# Learned estimates of DFT results for materials that may not exist

According to ML-r2SCAN+rVV10, TlLaTeS (R-3m) (remark: without LO-TO splitting) has a highest zone-center phonon of 219 cm⁻¹. According to ML-r2SCAN+rVV10, Rb3VSe4 (I-43m) (remark: without LO-TO splitting) has a highest zone-center phonon of 366 cm⁻¹. According to ML-r²SCAN, NiP2O6 (C2/c) (remark: without LO-TO splitting) has a highest zone-center phonon of 1275 cm⁻¹. According to ML-r²SCAN, Ca2Cu (P21/c) (remark: without LO-TO splitting) has a highest zone-center phonon of 197 cm⁻¹. At the ML-r2SCAN+U level, CoAl2O4 (Fd-3m) (remark: without LO-TO splitting) shows a highest zone-center phonon of 773 cm⁻¹. At the ML-r²SCAN level, Li8Hf6Mg5Zr9Cu12 (Pmmm) (remark: without LO-TO splitting) shows a highest zone-center phonon of 412 cm⁻¹. At the ML-r²SCAN level, AlCr3In6Ga2Se18 (C2/c) (remark: without LO-TO splitting) shows a highest zone-center phonon of 302 cm⁻¹. At the ML-r²SCAN level, TiSnO4 (I41md) (remark: without LO-TO splitting) shows a highest zone-center phonon of 803 cm⁻¹. At the ML-r2SCAN+rVV10 level, Na2PbSeBr6 (R3) (remark: without LO-TO splitting) shows a highest zone-center phonon of 207 cm⁻¹. According to ML-r²SCAN, Ba2SnS3F2 (Pnma) (remark: without LO-TO splitting) has a highest zone-center phonon of 404 cm⁻¹. At the ML-r²SCAN level, SbSc3S6 (P21/m) (remark: without LO-TO splitting) shows a highest zone-center phonon of 369 cm⁻¹. According to ML-r²SCAN, tetragonal double perovskite Sr2CaWO6 (remark: without LO-TO splitting) has a highest zone-center phonon of 830 cm⁻¹. According to ML-HSEsol, Al6Ga3Sn2Sb9 (P1) (remark: without LO-TO splitting) has a highest zone-center phonon of 347 cm⁻¹. According to ML-r2SCAN+rVV10, SrSe2F10 (C2/c) (remark: without LO-TO splitting) has a highest zone-center phonon of 659 cm⁻¹. According to ML-r²SCAN, SrGe2 (Pnma) (remark: without LO-TO splitting) has a highest zone-center phonon of 269 cm⁻¹. At the ML-r²SCAN level, Ca4Hf5Pb5O24 (P4/mmm) (remark: without LO-TO splitting) shows a highest zone-center phonon of 754 cm⁻¹. At the ML-r²SCAN level, Mo(HCO2)3 (P-1) (remark: without LO-TO splitting) shows a highest zone-center phonon of 3214 cm⁻¹. At the ML-r²SCAN level, K3Sc3ZrS8 (R-3m) (remark: without LO-TO splitting) shows a highest zone-center phonon of 343 cm⁻¹. According to ML-r²SCAN, KInAs4 (Fdd2) (remark: without LO-TO splitting) has a highest zone-center phonon of 252 cm⁻¹. At the ML-r²SCAN level, Mg4BeSe2S3 (C2) (remark: without LO-TO splitting) shows a highest zone-center phonon of 460 cm⁻¹. At the ML-PBEsol+U level, Co3V8O24 (P-1) (remark: without LO-TO splitting) shows a highest zone-center phonon of 1018 cm⁻¹. At the ML-r²SCAN level, TaCo2 (Fd-3m) (remark: without LO-TO splitting) shows a highest zone-center phonon of 373 cm⁻¹. According to ML-r2SCAN+rVV10, Be3Se2S (Cmc21) (remark: without LO-TO splitting) has a highest zone-center phonon of 628 cm⁻¹. According to ML-r²SCAN, GaY3V4O16 (C222) (remark: without LO-TO splitting) has a highest zone-center phonon of 936 cm⁻¹. At the ML-r²SCAN level, Ir2MnV (Fm-3m) (remark: without LO-TO splitting) shows a highest zone-center phonon of 229 cm⁻¹. According to ML-r²SCAN, La6HoTlW5O26 (C2/c) (remark: without LO-TO splitting) has a highest zone-center phonon of 905 cm⁻¹. At the ML-r²SCAN level, MgAl2SeS3 (P1) (remark: without LO-TO splitting) shows a highest zone-center phonon of 447 cm⁻¹. At the ML-r2SCAN+rVV10 level, Na3NdAs2S8 (C2/c) (remark: without LO-TO splitting) shows a highest zone-center phonon of 448 cm⁻¹. According to ML-r²SCAN, SrCaSi (Pnma) (remark: without LO-TO splitting) has a highest zone-center phonon of 245 cm⁻¹. At the ML-r2SCAN+rVV10 level, CuAuAl2S4 (I-42m) (remark: without LO-TO splitting) shows a highest zone-center phonon of 465 cm⁻¹. According to ML-r²SCAN, Ag2Y2TiS6 (P-31m) (remark: without LO-TO splitting) has a highest zone-center phonon of 317 cm⁻¹. At the ML-r²SCAN level, Ba3LiGa3Cu2P6 (R-3) (remark: without LO-TO splitting) shows a highest zone-center phonon of 354 cm⁻¹.